Source of all values: a machine-learned model estimating the named method's output, not calculations or measurements. Some random noise has been added.

Evaluating the binding energy of the complex (neutral pair from neutral constituents, positive = bound) for the (Cu(Ge)–Pt(i)) defect complex in zincblende Si0.5Ge0.5 (F-43m, atomically ordered alloy) with ML-estimated HSE06 gives 1.9 eV.
For a system consisting of a defect pair of a substitutional zinc dopant and chlorine in an interstitial position in diamond cubic Si, the ML-estimated HSE06 binding energy E_b for neutral pair from neutral constituents (positive = bound) is 1.22 eV.
Our ML-estimated HSE06 estimate of the pairing energy (energy released on pairing) for neutral pair from neutral constituents for Ru at an interstitial site paired with a substitutional C atom in diamond cubic Si (Fd-3m) is 0.5 eV.
Density functional theory with ML-estimated HSE06 puts the E_bind for neutral defects (positive means attraction) for the Se(Si)-As(Si) associate in zinc blende SiGe (an ordered alloy) at about 0.6 eV.
The value we adopt for the ML-estimated HSE06 interstitial trapping energy of a single Zn3V defect in diamond cubic Si (Fd-3m) with a single hydrogen interstitial attached (remark: all defects neutral) is 2.4 eV.
For one zirconium atom in an interstitial position trapped by a monovacancy with three Be substituted in its first shell in diamond-cubic Ge (remark: all defects neutral), the incremental interstitial binding energy expected from ML-estimated HSE06 is 2.1 eV.
For the interstitial-to-cluster binding energy of the defect in diamond-cubic Ge made by adding an extra chlorine atom between lattice sites to a vacancy decorated with three P on adjacent substitutional sites (remark: all defects neutral), ML-estimated HSE06 yields about 2.82 eV.
Next is chlorine at an interstitial site trapped by a dopant-vacancy complex of composition Ge3V in Si, where ML-estimated HSE06 puts the interstitial detachment energy (cost of moving the added interstitial far from the cluster, all species neutral) at about 3.7 eV.
For P on Ge's site next to interstitial Co in zinc-blende SiGe (F-43m, an ordered alloy), ML-estimated HSE06 gives the association energy for neutral pair from neutral constituents (positive if bound) as 0.9 eV.
Within ML-estimated HSE06, the E_bind for neutral pair from neutral constituents (positive means attraction) for a Ba–B defect pair (Ba(Ge)–B(Si)) in zinc-blende Si₀.₅Ge₀.₅ (ordered arrangement of the alloy atoms) comes to about 1.3 eV.
For the complex formed when an extra tungsten atom between lattice sites joins the In4V cluster in diamond-cubic germanium (Fd-3m), the ML-estimated HSE06 sequential binding energy (energy with which the preformed neutral cluster holds one further neutral interstitial) is 1.8 eV.
The short answer is that the ML-estimated HSE06 incremental interstitial binding energy for a vacancy decorated with four In on adjacent substitutional sites in diamond-cubic Ge (Fd-3m) after capturing one lithium atom in an interstitial position (remark: all defects neutral) is 0.80 eV.
Within ML-estimated HSE06, the binding energy (positive if they attract) (between neutral defects) for the Be_Si–Sc_i pair in zinc-blende SiGe (chemically ordered alloy) comes to 2.5 eV.
For a Zr–Mg defect pair (Zr(Si)–Mg(Si)) in elemental silicon-I, the ML-estimated HSE06 Eb for neutral defects (positive means attraction) is about 1.9 eV.
The ML-estimated HSE06 number for the interstitial detachment energy (cost of moving the added interstitial far from the cluster, all species neutral) of interstitial niobium held at a monovacancy with three Zn substituted in its first shell in elemental silicon-I is 1.7 eV.
